Estimates for ideal, clean interfaces

| Formula | Theory | Remark | Work of separation [J/m²] |
|---|---|---|---|
| Au(111)/Ag2F(01-11) stack | ML-predicted r2SCAN+rVV10 | - | 1.7 |
| hexagonal NbN(10-11)/TiN(100) stack | ML-predicted r2SCAN+rVV10 | - | 2.5 |
| Tl(0001)/polar orthorhombic hafnia-structured ZrO2(100) | ML-predicted r2SCAN+rVV10 | this method failed a lab check: a work of adhesion's change between two substrates | 0.5 |
| VNi3(112)/Pt2B(0001) stack | ML-predicted r2SCAN+rVV10 | - | 4.6 |
| TlF3(101)/CeO2(111) stack | ML-predicted r2SCAN+rVV10 | - | 1.5 |
| Ga(010)/Al-terminated Nb2AlC(0001) | ML-predicted r2SCAN+rVV10 | this method has passed no lab check, and failed one on pairs that react | 2.4 |
| Pm-3m AuZn(110) on I4/mmm WSi2(110) | ML-predicted r2SCAN+rVV10 | - | 2.7 |
| Pnnm PtGe2(101) on Fm-3m Co(111) | ML-predicted r2SCAN+rVV10 | - | 2.9 |
| Co2FeAl(100)/Sr2TiO4(001) stack | ML-predicted r2SCAN+rVV10 | this method failed a lab check: work of separation | 0.8 |
| La2BiO2(103)/MnPt(110) stack | ML-predicted r2SCAN+rVV10 | - | 1.9 |
| Ru(0001)/SbI3(0001) stack | ML-predicted r2SCAN+rVV10 | this method failed a lab check: work of separation | 1.3 |
| Zr3Ge(100)/Zr3Si(100) stack | ML-predicted r2SCAN+rVV10 | - | 4.4 |